# Learned estimates of DFT results

According to ML-r2SCAN, a-Al34.6Nb3.8O61.5 (remark: a learned potential made the glass) has a static dielectric constant of 10.0.